Estimated by a model fitted to DFT

| Formula | Space group | System | Theory | Remark | Transition level ε(3+/2+) measured from the VBM [eV] |
|---|---|---|---|---|---|
| monoclinic HfZrO₄ | Pc, monoclinic | complex formed by tungsten at the hafnium position and a lithium interstitial, ordered alloy | ML-estimated HSE06 | shallow levels aren't counted | 3 |